Machine-learning estimates, not calculations

silicon, extra Fe atom between lattice sites adjacent to substitutional Zn on the Si site
functional: surrogate HSE06
pair binding energy at total charge 0: 1.3 eV